Crystal	Space group	System	Theory	Remark	Result
orthorhombic BaCo₁₆Ni₁₄Sn₂	Fdd2	-	ML-r²SCAN	-	shear modulus 64 GPa
triclinic NbMoPO₇	P1̄	at 300 K	ML-r2SCAN+U	-	isotopically pure lattice thermal conductivity 5 W/(m K)
Y4Mg4Ni3B2C6	Pm	-	ML-r²SCAN	-	formation energy -0.3 eV per atom
Mg₃NF₃(100)/t-HfO₂(100) heterointerface, coincidence cell 3	-	-	ML-r2SCAN+rVV10 with HSE06 band edges	-	valence offset (film less substrate) 1.0 eV
AgNbO₃/PbTiO₃, pseudomorphic on SrTiO₃(001)	-	-	an ML model of a dielectric-dependent hybrid + SOC	this method failed a lab check	hole barrier from the first layer into the second -0.2 eV
CaGeN₂(100)/NiSi₃P₄(101) heterointerface	-	-	ML-r2SCAN+rVV10 with HSE06 band edges	-	valence offset (film less substrate) -1.6 eV
monoclinic Ho₁₅Ag₄GePt₉Au₄	C2/m	-	ML-r²SCAN	4f levels left out	estimated band gap 0.0 eV
trigonal Sr₇Y₂	P3̄1m	-	ML-r²SCAN	-	estimated band gap 0.0 eV